Output of a DFT surrogate for materials that may not exist (not first-principles results).

Q: What does ML-r²SCAN+rVV10 shifted to the HSE06 gap give for KSnBr2F [#11]?
A: The long-wavelength refractive-index anisotropy is 0.241.

Task: estimate the ML-r²SCAN+rVV10 shifted to the HSE06 gap result for K2Na3Ag2Hg2Br5Cl6 [#2].
Answer: long-wavelength refractive-index anisotropy 0.120

Q: What does ML-r²SCAN+rVV10 shifted to the HSE06 gap give for LaBiBr2O8 [#176]?
A: The long-wavelength refractive-index anisotropy is 0.081.

Task: estimate the ML-r²SCAN shifted to the HSE06 gap result for Cs2K5CaZnF11 [P-3c1].
Answer: long-wavelength refractive-index anisotropy 0.0029

Q: What does ML-r²SCAN+rVV10 shifted to the HSE06 gap give for C9H10NO12Eu [#2]?
A: The long-wavelength refractive-index anisotropy is 0.216.

Task: estimate the ML-r²SCAN+rVV10 shifted to the HSE06 gap result for C8H12F6N4O6S2Be [#2].
Answer: long-wavelength refractive-index anisotropy 0.130

Q: What does ML-r²SCAN+rVV10 shifted to the HSE06 gap give for C19H11BrN2O3 [#2]?
A: The long-wavelength refractive-index anisotropy is 0.54.

Task: estimate the ML-r²SCAN+rVV10 shifted to the HSE06 gap result for BaSrMgSb2 [#72].
Answer: long-wavelength refractive-index anisotropy 0.080

Q: What does ML-r²SCAN+rVV10 shifted to the HSE06 gap give for C22H16O2 [#7]?
A: The long-wavelength refractive-index anisotropy is 0.43.

Q: What does ML-r²SCAN+rVV10 shifted to the HSE06 gap give for C15H18N2O [#1]?
A: The long-wavelength refractive-index anisotropy is 0.209.

Q: What does ML-r²SCAN shifted to the HSE06 gap give for Sr2SnS4 [P21/m]?
A: The long-wavelength refractive-index anisotropy is 0.047.

Task: estimate the ML-r²SCAN+rVV10 shifted to the HSE06 gap result for TlSbMo2S6 [#4].
Answer: long-wavelength refractive-index anisotropy 0.27

Q: What does ML-r²SCAN shifted to the HSE06 gap give for Li3GaAl2S6 [#12]?
A: The long-wavelength refractive-index anisotropy is 0.070.

Q: What does ML-r²SCAN+rVV10 shifted to the HSE06 gap give for Rb2Si2Br6ClO [#15]?
A: The long-wavelength refractive-index anisotropy is 0.050.

Task: estimate the ML-r²SCAN+rVV10 shifted to the HSE06 gap result for Rh(AsO4)2 [#12].
Answer: long-wavelength refractive-index anisotropy 0.71

Task: estimate the ML-r²SCAN+rVV10 shifted to the HSE06 gap result for Sr3Eu3I2Br4Cl6 [#9].
Answer: long-wavelength refractive-index anisotropy 0.0219

Task: estimate the ML-r²SCAN+rVV10 shifted to the HSE06 gap result for Se13H10BrNO2 [#12].
Answer: long-wavelength refractive-index anisotropy 0.39

Task: estimate the ML-r²SCAN shifted to the HSE06 gap result for CsTaSeS [#186].
Answer: long-wavelength refractive-index anisotropy 0.64

Q: What does ML-r²SCAN shifted to the HSE06 gap give for Fr2NiF4 [#123]?
A: The long-wavelength refractive-index anisotropy is 0.0080.

Task: estimate the ML-r²SCAN+U shifted to the HSE06 gap result for HfV3As4WO21 [#14].
Answer: long-wavelength refractive-index anisotropy 0.056

Task: estimate the ML-r²SCAN shifted to the HSE06 gap result for TiSn9O20 [P21/c].
Answer: long-wavelength refractive-index anisotropy 0.087

Task: estimate the ML-r²SCAN shifted to the HSE06 gap result for Tl2PdF4 [#123].
Answer: long-wavelength refractive-index anisotropy 0.064

Task: estimate the ML-r²SCAN shifted to the HSE06 gap result for Cs8Zr4Ti6Si6O35Te [P1].
Answer: long-wavelength refractive-index anisotropy 0.086

Task: estimate the ML-r²SCAN shifted to the HSE06 gap with spin–orbit coupling result for KTl2Al3F12 [#166].
Answer: long-wavelength refractive-index anisotropy 0.0120

Task: estimate the ML-r²SCAN+U+rVV10 shifted to the HSE06 gap result for CsRb2MnI5 [#140].
Answer: long-wavelength refractive-index anisotropy 0.0098

Task: estimate the ML-r²SCAN shifted to the HSE06 gap result for Al(SO4)Cl [#14].
Answer: long-wavelength refractive-index anisotropy 0.046

Task: estimate the ML-r²SCAN shifted to the HSE06 gap with spin–orbit coupling result for Rb2PbGeCl6 [#1].
Answer: long-wavelength refractive-index anisotropy 0.103

Task: estimate the ML-r²SCAN shifted to the HSE06 gap result for K7Na7CdSi7SO25 [#33].
Answer: long-wavelength refractive-index anisotropy 0.0062

Q: What does ML-r²SCAN+U shifted to the HSE06 gap give for H2VO(P2O7) [P21/c]?
A: The long-wavelength refractive-index anisotropy is 0.137.

Q: What does ML-r²SCAN+rVV10 shifted to the HSE06 gap give for Rb2Zn3SiAs4 [#21]?
A: The long-wavelength refractive-index anisotropy is 0.28.

Q: What does ML-r²SCAN shifted to the HSE06 gap with spin–orbit coupling give for La3BiSe6 [#148]?
A: The long-wavelength refractive-index anisotropy is 0.077.

Task: estimate the ML-r²SCAN+U shifted to the HSE06 gap result for In2MnMoO6 [P1].
Answer: long-wavelength refractive-index anisotropy 0.199